Within ML-DFT-HSE06, orthorhombic SrLuCr2O8 (No. 22) is found to have an estimated band gap of 1.44 eV.

orthorhombic KNaAuAg (No. 38) was studied in ML-DFT-HSE06, where its estimated band gap equals 0.00 eV.

monoclinic H6C7N2O8 (No. 5) was studied in ML-DFT-HSE06, where its estimated band gap equals 3.37 eV.

orthorhombic Mg2ZnTe3Se12 (No. 60) was studied in ML-DFT-HSE06, where its estimated band gap equals 1.50 eV.

Within ML-DFT-HSE06, BaLaGaO4 (P21/m) is found to have an estimated band gap of 5.23 eV.

Within ML-HSE06+D3, Tl2MgTe2 (Ibam) is found to have an estimated band gap of 1.54 eV.

Within ML-DFT-HSE06, ZnRh2Te4 (Fd-3m) is found to have an estimated band gap of 0.55 eV.

Within an ML model of an optimally tuned hybrid, hexagonal As4SiC4 (No. 186) is found to have an estimated band gap of 2.09 eV.

orthorhombic CsMg4Bi3 (No. 61) was studied in ML-DFT-HSE06, where its estimated band gap equals 0.87 eV.

cubic Ca4ScNb3O12 (No. 229) was studied in ML-DFT-HSE06, where its estimated band gap equals 0.00 eV.

triclinic (O2)Sb(Cl2)F6 (No. 2) was studied in ML-DFT-HSE06, where its estimated band gap equals 2.04 eV.

Within ML-DFT-HSE06, orthorhombic Cd2BiSbS5 (No. 36) is found to have an estimated band gap of 1.57 eV.

Within ML-DFT-HSE06, trigonal AlPt2Te6 (No. 162) is found to have an estimated band gap of 0.00 eV.

Within ML-DFT-HSE06, Y5AsSe5 (C2/m) is found to have an estimated band gap of 0.00 eV.

trigonal LiAlBe2H8 (No. 147) was studied in ML-DFT-HSE06, where its estimated band gap equals 5.69 eV.

Within ML-DFT-HSE06, TaNb3O8 (Pc) is found to have an estimated band gap of 0.85 eV.

Within ML-DFT-HSE06, triclinic C18H17FO2S (No. 2) is found to have an estimated band gap of 4.06 eV.

monoclinic Rb2NaLaI6 (No. 4) was studied in ML-DFT-HSE06, where its estimated band gap equals 4.38 eV.

Ti2SnO4 (I41/a) was studied in ML-DFT-HSE06, where its estimated band gap equals 1.34 eV.

NaSbTe2 (R-3m) was studied in ML-DFT-HSE06, where its estimated band gap equals 1.19 eV.

monoclinic Ga4Sn3O12 (No. 12) was studied in ML-DFT-HSE06, where its estimated band gap equals 3.50 eV.

Within ML-DFT-HSE06, C14H9ClN4O2 (P21) is found to have an estimated band gap of 3.14 eV.

Within ML-DFT-HSE06, tetragonal Al5CuGe2Te11 (No. 116) is found to have an estimated band gap of 0.98 eV.

triclinic TmSbO4 (No. 2) was studied in ML-DFT-HSE06 (remark: 4f levels left out), where its estimated band gap equals 4.34 eV.

Within ML-DFT-HSE06, orthorhombic potassium tetrabromomercurate (No. 55) is found to have an estimated band gap of 3.00 eV.

monoclinic SrPbSiO4 (No. 11) was studied in ML-DFT-HSE06, where its estimated band gap equals 4.64 eV.

SrCaCu(PO4)2 (P2/m) was studied in ML-DFT-HSE06, where its estimated band gap equals 4.15 eV.

Within ML-DFT-HSE06, monoclinic Ba5Ta2O9Cl2 (No. 5) is found to have an estimated band gap of 5.25 eV.

Within ML-DFT-HSE06, orthorhombic AgBi2Te3Br4Cl (No. 19) is found to have an estimated band gap of 1.90 eV.

Within ML-DFT-HSE06, rhombohedral KUCl6 (No. 148) is found to have an estimated band gap of 3.42 eV.

Within ML-DFT-HSE06, orthorhombic ordered Sn0.2Ge0.8Se (No. 62) is found to have an estimated band gap of 1.25 eV.

Within ML-DFT-HSE06, orthorhombic MgZnNI (No. 61) is found to have an estimated band gap of 3.40 eV.